Machine-learned estimates follow: all values approximate what the named method would give, and none is a calculation or measurement. Some random noise has been added.

The estimated HSE06 data give the pair binding energy (energy of the isolated neutral defects minus that of the neutral pair) for the Ni-on-Ge substitution and O occupying one Si site on neighbouring sites in SiGe, ordered as zinc blende (the real alloy is random) as about 1.5 eV.
For a system consisting of a complex of an interstitial Pt atom and the Li_Ge substitutional defect at nearest-neighbour separation in germanium, the estimated HSE06 neutral complex binding energy is 3.2 eV.
Next is Au at a site normally held by Si paired with the W interstitial at nearest-neighbour distance in SiGe (F-43m), where estimated HSE06 puts the pair stabilization energy (energy saved by combining two neutral defects into a neutral complex) at about 1.3 eV.
The estimated HSE06 prediction for the defect-defect binding energy of a defect pair in SiGe with Se on the Ge sublattice next to F on the Ge sublattice (remark: all defects neutral) is 1.6 eV.
With exchange and correlation described by estimated HSE06, the pair binding energy (energy of the isolated neutral defects minus that of the neutral pair) for a single As atom replacing Si and the Al interstitial side by side in SiGe, ordered as zinc blende (the real alloy is random) is 0.6 eV.
